Approximate values: calculated results with some random noise added.

The approximate r2SCAN number for the lowest energy found at a separation of 3.85 Å relative to the nearest-neighbor pair (charge state +2) of a Zr atom occupying an Al lattice site adjacent to a Ge atom occupying an Al lattice site in alpha-Al2O3 is -0.03 eV.
If approximate r2SCAN+rVV10 with HSE06 band edges is used for a vertical BiTeCl/WSe2 heterostructure of monolayers (remark: unreliable, as it has next to no gap), the resulting band offset CBM(BiTeCl) − CBM(WSe2) is about -2.06 eV.
Property: binding energy (N_O•••• + Nb_Hf• → (N_O–Nb_Hf)•••••, positive means attraction); system: N on O's site next to Nb on Hf's site in monoclinic HfO2 (P21/c); approximate r2SCAN value: -0.89 eV.
Checked the approximate PBE0 E(2-/-) - E_VBM for a F atom occupying an O lattice site adjacent to a F atom occupying an O lattice site in zircon-type ZrSiO4 (remark: the host may rearrange around F_O–F_O(-1)) and got 6.94 eV.
